Rough figures, taken from calculations and perturbed at random

Within approximate DFT-HSE06, P on C's site next to P on C's site in 4H-SiC in P63mc is found to have a binding energy (positive if they attract) (Fermi level at the conduction band's bottom) of -0.6 eV.
Within approximate DFT-HSE06, a Ti_Hf-V_Hf pair in ferroelectric orthorhombic HfO₂ (remark: Ti_Hf–v_Hf(-5) may not be converged; Ti_Hf–v_Hf(-6) may not be converged; Ti_Hf–v_Hf can rearrange into a lower defect) is found to have a transition level above valence band (-5/-6) of 5.75 eV.
Within approximate DFT-HSE06, a C_O-Zn_Al pair in alpha-Al₂O₃ in #167 is found to have a transition level above valence band (+2/+1) of 3.34 eV.